Neural-network predictions for real and hypothetical materials (not first-principles results):

compound & theory & remark & min(W$_{sep}$, 2γ_metal) [J/m^2] \\
\hline
Co(0001) on Ti-ended Ti2GaC(0001) (211 MAX structure) & ML-r2SCAN+rVV10 & this method failed a lab check & 4.94 \\
Sr-terminated cubic perovskite-type SrVO$_{3}$(001)–Ni(111) interface & ML-r2SCAN+rVV10 & this method failed a lab check & 1.26 \\
Rh(111) on B-ended TaB2(0001) (aluminium diboride structure) & ML-r2SCAN+rVV10 & this method failed a lab check & 4.49 \\
fluorite-type SrF$_{2}$(111)–Hf(0001) interface & ML-r2SCAN+rVV10 & this method failed a lab check & 0.73 \\
Co2Si-type Ni$_{2}$Si(101)–Ca(111) interface & ML-r2SCAN+rVV10 & this method failed a lab check & 1.12 \\
B-terminated aluminium diboride-type ZrB$_{2}$(0001)–Cd(0001) interface & ML-r2SCAN+rVV10 & this method failed a lab check & 0.93 \\
Cu(111) on KMgF3(110) (cubic perovskite structure) & ML-r2SCAN+rVV10 & this method failed a lab check & 0.51 \\
scheelite-type LiYF$_{4}$(112)–Zn(0001) interface & ML-r2SCAN+rVV10 & this method failed a lab check & 0.314 \\
Pt(001) on ZrO2-ended BaZrO3(001) (cubic perovskite structure) & ML-r2SCAN+rVV10 & this method failed a lab check & 1.63 \\
Ni(111) on MoSi2(110) (molybdenum disilicide structure) & ML-r2SCAN+rVV10 & this method failed a lab check & 4.55 \\
Ag(001) on Ti-ended TiB2(0001) (aluminium diboride structure) & ML-r2SCAN+rVV10 & this method failed a lab check & 2.61 \\
Co(0001) on RuB2(110) (ruthenium diboride structure) & ML-r2SCAN+rVV10 & this method failed a lab check & 4.36 \\
thortveitite-type Sc$_{2}$Si$_{2}$O$_{7}$(110)–Cu$_{3}$Au(111) interface & ML-r2SCAN+rVV10 & this method failed a lab check & 0.67 \\
rock salt-type SrO(001)–CuZn(110) interface & ML-r2SCAN+rVV10 & this method failed a lab check & 0.81 \\
orthorhombic perovskite-type YAlO$_{3}$(001)–Tl(0001) interface & ML-r2SCAN+rVV10 & this method failed a lab check & 0.61 \\
B-terminated aluminium diboride-type VB$_{2}$(0001)–Sn(100) interface & ML-r2SCAN+rVV10 & this method failed a lab check & 1.22 \\
FeSi-type RhSi(110)–Cr(110) interface & ML-r2SCAN+rVV10 & this method failed a lab check & 3.85 \\
Mo(110) on La-ended La2SiO5(010) (X1 oxyorthosilicate structure) & ML-r2SCAN+rVV10 & this method failed a lab check & 1.34 \\
N-terminated antiperovskite-type Ti$_{3}$AlN(111)–CuAu(101) interface & ML-r2SCAN+rVV10 & this method failed a lab check & 2.45 \\
Sn(100) on MgCO3(10−14) (calcite structure) & ML-r2SCAN+rVV10 & this method failed a lab check & 0.302 \\
V(110) on YB6(111) (calcium hexaboride structure) & ML-r2SCAN+rVV10 & this method failed a lab check & 3.73 \\
δ-MoN-type MoN(0001)–TiAl(101) interface & ML-r2SCAN+rVV10 & this method failed a lab check & 4.24 \\
scheelite-type PbWO$_{4}$(101)–CuAu(101) interface & ML-r2SCAN+rVV10 & this method failed a lab check & 0.58 \\
Sb(0001) on GaPO4(01−12) (berlinite structure) & ML-r2SCAN+rVV10 & this method failed a lab check & 0.317 \\
Ti-terminated 211 MAX-type Ti$_{2}$GaC(0001)–CuPd(110) interface & ML-r2SCAN+rVV10 & this method failed a lab check & 3.91 \\
molybdenum disilicide-type WSi$_{2}$(001)–Tl(0001) interface & ML-r2SCAN+rVV10 & this method failed a lab check & 0.93 \\
V(110) on BaF2(110) (fluorite structure) & ML-r2SCAN+rVV10 & this method failed a lab check & 0.73 \\
Cu3Au(111) on BaO(110) (rock salt structure) & ML-r2SCAN+rVV10 & this method failed a lab check & 1.05 \\
Ta-terminated 211 MAX-type Ta$_{2}$AlC(0001)–Zn(0001) interface & ML-r2SCAN+rVV10 & this method failed a lab check & 1.14 \\
Rh(111) on Mo2C(110) (ζ-Fe2N structure) & ML-r2SCAN+rVV10 & this method failed a lab check & 4.63 \\
rock salt-type VC(110)–TiN(001) interface & ML-r2SCAN+rVV10 & this method failed a lab check & 3.03 \\
Ir(001) on Mo2N(101) (anti-anatase structure) & ML-r2SCAN+rVV10 & this method failed a lab check & 4.63 \\